- SrGaAlTe4 (space group #125): ML-r2SCAN and r2SCAN+rVV10 electronic permittivity 7.29
- U6Co (space group I4/mcm): ML-r2SCAN meta-GGA energy of formation 0.03 eV per atom
- MnAu3 (100) surface (space group #2): ML-r2SCAN meta-GGA work function 4.77 eV
- film of YPt2(110) on Er2O2Se(01-11): ML-r2SCAN+rVV10 with HSE06 band edges (remark: this method failed a lab check; 4f levels left out) electron barrier 1.24 eV